Properties predicted by machine learning for known or invented materials.

With ML-r2SCAN+rVV10, we obtain for AlBi3Se6 [P2_1/m, no. 11] (remark: without LO-TO splitting) a highest phonon wavenumber at q = 0 (without LO–TO splitting) of 353 cm-1. With ML-revTPSS, we obtain for Fe6VSi2 [P-62m, no. 189] an E_f of -0.30 eV atom⁻¹. With ML-r2SCAN+rVV10 with HSE06 band edges, we obtain for a Mg dopant on a Na site (Mg_Na) in Na2AuSb [Cmcm, no. 63] (remark: further charges may be stable) a trap level E_t − E_v (+/0) of 0.66 eV. Calculations on a Cl dopant on an O site (Cl_O) in BaSr2AlO4F [I4/mcm, no. 140] (in the growth that favours it most) with ML-r2SCAN with HSE06 band edges (remark: further charges may be stable) yield a formation energy with the Fermi level at midgap of 1.68 eV. Calculations on Cu diffusion via vacancies in CuTe (cupric telluride) [P3m1, no. 156] (path: the easiest) with ML-r2SCAN+rVV10 on a learned potential's paths yield an E_mig of 0.55 eV. With ML-DFT (r2SCAN), we obtain for CuScGe [P4/nmm] a shear modulus of 63 GPa. Calculations on CuAg2Sn [P4/mmm, no. 123] with ML-DFT (r2SCAN) yield a Drude plasma frequency of 7.48 eV. With ML-DFT (PBEsol), we obtain for the (10-12) face of Ti3C [P-3m1, no. 164] a vacuum work function of 3.85 eV.